a β-Ga2O3/β-(AlxGa1−x)2O3 (x = 0.125) heterostructure, pseudomorphic on β-Al1.25In0.25Ga0.5O3(001) was studied in an ML model of a dielectric-dependent hybrid + spin-orbit coupling (remark: this method failed a lab check), where its VBO (β-Ga2O3 − β-Al0.25Ga1.75O3) equals 0.0 eV.
B2Ge2MgO8 (Pnma) was studied in ML-DFT-r2SCAN, where its effective mass (holes) equals 7 m_0.